Estimated by a model fitted to DFT

ML-estimated HSE06 predicts that a complex of an oxygen-site vacancy and a potassium substitutional on cerium in ceria (cerium dioxide) (space group Fm-3m) (remark: shallow levels aren't counted) has an E(1+/2+) - E_VBM of 0.48 eV.
surrogate HSE06 predicts that a complex of a sulfur substitutional on oxygen and an aluminum substitutional on titanium in anatase titania has a pairing energy (neutral pair from neutral constituents, positive = bound) of 1.54 eV.
surrogate r2SCAN gives titanium interstitial migration in silicon carbide (space group P6_3mc) (4H, charge state +1) a migration barrier of 2.9 eV.
estimated HSE06 predicts that Ga on N's site next to Lu on Al's site in wurtzite AlN (space group P63mc) (remark: shallow levels aren't counted) has an E(2-/1-) - E_VBM of 4.52 eV.
ML-estimated r2SCAN gives scandium interstitial migration in zinc telluride (charge state +1) a migration barrier of 1.2 eV.
ML-HSE06 predicts that a complex of the oxygen self-interstitial and cobalt in an interstitial position in ordered Hf0.5Zr0.5O2 (space group Pc) (an ordered alloy) has a pairing energy (Co_i^0 + O_i^2- ⇌ (Co_i–O_i)^2-, positive = bound) of 0.44 eV.
ML-HSE06 predicts that a complex of fluorine in an interstitial position and an antimony-site vacancy in gallium antimonide (remark: shallow levels aren't counted) has an E(2-/0) - E_VBM of 0.67 eV.
estimated HSE06 predicts that vacancy-assisted diffusion of substitutional chlorine on oxygen sites in aluminum oxide (space group R-3c) (corundum, charge state -1) has a migration barrier of 5.34 eV.
ML-HSE06 gives Na on Be's site next to a vacancy of O in wurtzite BeO (space group P63mc) (remark: shallow levels aren't counted) an E(2-/1-) - E_VBM of 8.89 eV.
surrogate HSE06 gives Sr on Ge's site next to a vacancy of O in α-quartz GeO2 (space group P3121) a pairing energy (Fermi level in the middle of the gap, positive = bound) of 3.86 eV.
estimated HSE06 predicts that a complex of hydrogen in an interstitial position and chlorine in an interstitial position in gallium(III) arsenide has a pairing energy (Cl_i^1+ + H_i^1+ ⇌ (Cl_i–H_i)^2+, positive = bound) of 0.07 eV.
surrogate HSE06 gives In on Ge's site next to interstitial Cr in diamond-cubic Ge (space group Fd-3m) a pairing energy (In_Ge^1- + Cr_i^2+ ⇌ (In_Ge–Cr_i)^1+, positive = bound) of 0.82 eV.
ML-HSE06 predicts that a complex of the oxygen self-interstitial and a magnesium substitutional on hafnium in polar orthorhombic hafnia (space group Pca2_1) (remark: shallow levels aren't counted) has an E(4-/2-) - E_VBM of 2.72 eV.
estimated r2SCAN gives Ge migration by the interstitial mechanism in WS2 (space group P63/mmc) (bulk 2H, charge +2) a migration barrier of 1.43 eV.
ML-predicted HSE06 predicts that phosphorus interstitial migration in aluminum arsenide (charge state 0) has a migration barrier of 1.08 eV.
estimated HSE06 predicts that a complex of a titanium substitutional on indium and a fluorine substitutional on phosphorus in indium(III) phosphide has a pairing energy (F_P^1+ + Ti_In^1+ ⇌ (F_P–Ti_In)^2+, positive = bound) of 0.3 eV.
ML-estimated HSE06 gives a complex of a molybdenum substitutional on lanthanum and a germanium substitutional on lanthanum in A-lanthana a pairing energy (neutral pair from neutral constituents, positive = bound) of 1.69 eV.
surrogate r2SCAN predicts that sulfur interstitial migration in tungsten diselenide (space group P6_3/mmc) (bulk 2H, charge state +1) has a migration barrier of 0.96 eV.
surrogate HSE06 predicts that a complex of a zirconium substitutional on silicon and a hafnium substitutional on silicon in β-silicon nitride (space group P6_3/m) has a pairing energy (Fermi level in the middle of the gap, positive = bound) of 0.03 eV.
ML-HSE06 predicts that a complex of nitrogen in an interstitial position and a zinc substitutional on zirconium in zircon (ZrSiO4) (remark: shallow levels aren't counted) has an E(0/1+) - E_VBM of 1.62 eV.
ML-predicted HSE06 gives a complex of nitrogen in an interstitial position and a substitutional barium atom in silicon (remark: shallow levels aren't counted) an E(0/1+) - E_VBM of 0.59 eV.
ML-HSE06 predicts that a complex of lithium in an interstitial position and an arsenic-site vacancy in CuAu-I ordered In0.5Ga0.5As (an ordered alloy) has a pairing energy (neutral pair from neutral constituents, positive = bound) of 0.33 eV.
ML-predicted HSE06 gives a complex of nickel in an interstitial position and a carbon substitutional on silicon in zincblende Si0.5Ge0.5 (space group F-43m) (an ordered alloy) a pairing energy (C_Si^0 + Ni_i^1+ ⇌ (C_Si–Ni_i)^1+, positive = bound) of 0.14 eV.
estimated HSE06 predicts that P on Se's site next to interstitial F in zinc-blende ZnSe (space group F-43m) (remark: shallow levels aren't counted) has an E(0/1+) - E_VBM of 0.13 eV.
ML-predicted HSE06 gives a complex of chromium in an interstitial position and a silicon substitutional on phosphorus in gallium(III) phosphide (remark: shallow levels aren't counted) an E(1-/0) - E_VBM of 1.85 eV.
ML-predicted HSE06 gives a complex of vanadium in an interstitial position and cobalt in an interstitial position in h-boron nitride (remark: shallow levels aren't counted) an E(1+/2+) - E_VBM of 2.48 eV.
ML-estimated r2SCAN gives sulfur interstitial migration in zirconium dioxide (space group P4_2/nmc) (tetragonal, charge state 0) a migration barrier of 0.91 eV.
ML-predicted HSE06 gives a complex of a titanium substitutional on zinc and a cadmium substitutional on indium in IGZO (space group P2/m) (an ordered alloy) (remark: shallow levels aren't counted) an E(1+/2+) - E_VBM of 0.02 eV.
ML-predicted HSE06 gives a complex of nitrogen in an interstitial position and a phosphorus substitutional on arsenic in cubic boron arsenide (space group F-43m) (remark: shallow levels aren't counted) an E_CBM - E(0/1+) of 1.59 eV.
ML-estimated HSE06 predicts that a complex of an yttrium substitutional on lanthanum and a silicon substitutional on lanthanum in rhombohedral LAO (space group R-3c) has a pairing energy (Fermi level at the conduction band minimum, positive = bound) of 0.1 eV.
ML-estimated HSE06 gives a complex of copper in an interstitial position and a tin-site vacancy in rutile stannic oxide (space group P4_2/mnm) a pairing energy (Fermi level at the conduction band minimum, positive = bound) of 4.09 eV.
ML-predicted HSE06 predicts that a complex of vanadium in an interstitial position and an iron substitutional on gallium in β-gallium(III) oxide (space group C2/m) (remark: shallow levels aren't counted) has an E(2+/3+) - E_VBM of 1.65 eV.